# Properties predicted by machine learning for known or invented materials (not first-principles results)

According to ML-r²SCAN with hybrid band edges, amorphous Zr0.9Ti0.1O1.22P0.52 on GaN (remark: a learned potential made the glass; this method failed a lab check) has an electron barrier of 0.6 eV.

At the ML-r²SCAN with hybrid band edges level, amorphous Y0.9Er0.1O1.5 deposited on GaN (remark: a learned potential made the glass; this method failed a lab check; 4f levels left out) shows an electron barrier of 1.3 eV.